Q: What does ML-r²SCAN+rVV10 give for amorphous Ti72Si28 oxynitride with 50% N (remark: a learned potential made the glass)?
A: The density is 3.78 g/cm³.

Task: estimate the ML-r²SCAN+rVV10 result for a-Si0.95Al0.05OxNy (N/(N+O) = 0.06) (remark: a learned potential made the glass).
Answer: density 2.30 g/cm³

Task: estimate the ML-r²SCAN+rVV10 result for amorphous Ba73Y17Ni10 oxide (remark: a learned potential made the glass).
Answer: density 5.44 g/cm³

Task: estimate the ML-r²SCAN+rVV10 result for a-Sn0.53In0.39Ga0.08O1.765 (remark: a learned potential made the glass).
Answer: density 6.63 g/cm³